These calculated values have been blurred a little, so none is exact

cuprite (Cu2O), nitrogen on the oxygen site next to a hydrogen atom at an interstitial site by approximate HSE06 => fixed-charge binding energy (q = 0) 2.03 eV